# Estimates from a network trained on simulations for real and hypothetical materials (not simulated directly)

Sr3GeO5 in P4/ncc, iridium dopant on a strontium site by ML-r²SCAN with HSE06 band edges (remark: further charges may be stable) -> (1−/0) defect level above the top of the valence band 2.85 eV
ordered SiTe0.5S1.5 in Cm, sulfur vacancy by ML-HSE (remark: further charges may be stable) -> (1−/0) defect level above the top of the valence band 2.68 eV
rubidium sodium phosphide RbNa2P in Fm-3m, cerium dopant on a sodium site by ML-r²SCAN with HSE06 band edges (remark: further charges may be stable) -> (1−/0) defect level above the top of the valence band 1.89 eV
ordered CdTe0.5Se0.5 in I-42d, nitrogen dopant on a selenium site by ML-r²SCAN+rVV10 with HSE06 band edges (remark: further charges may be stable) -> (1−/0) defect level above the top of the valence band 0.05 eV
Ga2TeS2 in Cc, magnesium dopant on a gallium site by ML-r²SCAN+rVV10 with HSE06 band edges (remark: further charges may be stable) -> (1−/0) defect level above the top of the valence band 0.46 eV
scandium carbide Sc4C3 in I-43d, aluminum dopant on a carbon site by ML-r²SCAN with HSE06 band edges (remark: further charges may be stable) -> (1−/0) defect level above the top of the valence band 0.15 eV
hafnium zirconium sulfide Hf2ZrS6 in C2/m, tungsten dopant on a hafnium site by ML-r²SCAN+rVV10 with HSE06 band edges (remark: further charges may be stable) -> (1−/0) defect level above the top of the valence band 1.58 eV
CaZn3GeN4 in I41/a, calcium antisite on the zinc site by ML-DD-RSH-CAM (remark: further charges may be stable) -> (1−/0) defect level above the top of the valence band 3.12 eV
GeSeS in I212121, selenium vacancy by ML-DD-RSH-CAM (remark: further charges may be stable) -> (1−/0) defect level above the top of the valence band 2.34 eV
Ag2CdGeTeSe3 in Cm, silver vacancy by ML-HSE (remark: further charges may be stable) -> (1−/0) defect level above the top of the valence band 0.06 eV
CaSiAg2Te3Se in P-1, silicon antisite on the selenium site by ML-HSE (remark: further charges may be stable) -> (1−/0) defect level above the top of the valence band 0.61 eV
Be2Si2As3P in C2, arsenic vacancy by ML-DD-RSH-CAM (remark: further charges may be stable) -> (1−/0) defect level above the top of the valence band 1.37 eV